Output of a DFT surrogate for possibly hypothetical materials:

monoclinic Co2Al9 (001)/cubic CaO (100), fit 2 by ML-r2SCAN+rVV10 with HSE06 band edges (remark: this method failed a lab check) → n-type barrier height 1.32 eV
orthorhombic BaS3Zr (space group Pnma, orthorhombic), substitutional fluorine impurity at the sulfur site by ML-r2SCAN+rVV10 with HSE06 band edges (remark: further charges may be stable) → ε(+1/0) − Ev 1.80 eV
InGaP2 (001) covered by Ni2In3 by ML-r2SCAN with HSE06 band edges (remark: this method failed a lab check) → n-type barrier height 0.90 eV
AlSbO4 (space group P21212), at 300 K by ML-r2SCAN+rVV10 → lattice contribution to thermal conductivity in the isotopically pure limit 22.3 W/m·K
a-Al2O3-SrO-SiO2 (18.2 mol% SrO and 16.5 mol% SiO2, balance Al2O3) by an ML model of a learned potential → ρ_mass 3.05 g/cc
orthorhombic GeRh2 (101) surface (space group Pnma, orthorhombic) by ML-RPBE → NH adsorption energy (RPBE) 0.39 eV
tetragonal Au3Pt (space group P4/mmm, tetragonal) by ML-r2SCAN → shear modulus 28.4 GPa
a-La2O3-Al2O3-SiO2 (24.8 mol% Al2O3 and 16.5 mol% SiO2, balance La2O3) by ML-r2SCAN with HSE06's shift (remark: a learned potential made the glass; this method failed a lab check) → estimated Eg (Tauc) 5.48 eV